Task: estimate the ML-r2SCAN with HSE06 band edges result for a Na vacancy in KNa$_3$Co$_2$ (C2/m) (in the growth that favours it most) (remark: further charges may be stable).
Answer: formation energy with the Fermi level at midgap 0.69 eV

Q: What does ML-r2SCAN with HSE06 band edges give for a H vacancy in RbH$_2$S$_3$ (P1) (in the growth that favours it most) (remark: further charges may be stable)?
A: The formation energy with the Fermi level at midgap is 0.54 eV.

Q: What does ML-r2SCAN with HSE06 band edges give for Li on Sr's site in Pb3Sr4O7 (Immm) (in the growth that favours it most) (remark: further charges may be stable)?
A: The formation energy with the Fermi level at midgap is 0.29 eV.

Q: What does ML-r2SCAN+rVV10 with HSE06 band edges give for Hg on Cd's site in HgCd3Se4 (Pmn21) (in the growth that favours it most) (remark: further charges may be stable)?
A: The formation energy with the Fermi level at midgap is 0.07 eV.

Task: estimate the ML-r2SCAN with HSE06 band edges result for a substitutional W impurity at the Cu site in CuMg$_2$GaS$_4$ (I$\bar{4}$2m) (in the growth that favours it most) (remark: further charges may be stable).
Answer: formation energy with the Fermi level at midgap 4.03 eV

Task: estimate the ML model of the study of a defect (r2SCAN, against HSE06's band edges) result for a substitutional P impurity at the Si site in zinc metasilicate (C2/c) (remark: further charges may be stable).
Answer: ΔE$_f$ of the defect at midgap under optimal growth conditions for its formation -0.42 eV

Task: estimate the ML model of the study of a defect (r2SCAN+rVV10, against HSE06's band edges) result for interstitial H in ScBr3 (R-3c) (remark: further charges may be stable).
Answer: ΔE$_f$ of the defect at midgap under optimal growth conditions for its formation 1.75 eV

Task: estimate the ML-r2SCAN+rVV10 with HSE06 band edges result for Sb on Al's site in K3Al2Sb2As (P21/m) (in the growth that favours it most) (remark: further charges may be stable).
Answer: formation energy with the Fermi level at midgap 1.31 eV

Task: estimate the ML-r2SCAN with HSE06 band edges result for a Se vacancy in AuScSeS (P3m1) (in the growth that favours it most) (remark: further charges may be stable).
Answer: formation energy with the Fermi level at midgap 1.69 eV

Task: estimate the ML-r2SCAN+rVV10 with HSE06 band edges result for a Ti vacancy in Ba$_{10}$Ti$_3$Se$_{15}$S (P2$_1$) (in the growth that favours it most) (remark: further charges may be stable).
Answer: formation energy with the Fermi level at midgap 1.50 eV

Task: estimate the ML model of the study of a defect (r2SCAN+rVV10, against HSE06's band edges, with one trapped carrier's self-interaction removed) result for a substitutional N impurity at the Se site in Cd$_3$BeSe$_4$ (P$\bar{4}$3m) (remark: further charges may be stable).
Answer: ΔE$_f$ of the defect at midgap under optimal growth conditions for its formation 3.02 eV

Q: What does ML-r2SCAN with HSE06 band edges give for an Al vacancy in HgAl$_2$Se$_2$ (R$\bar{3}$m) (in the growth that favours it most) (remark: further charges may be stable)?
A: The formation energy with the Fermi level at midgap is 1.99 eV.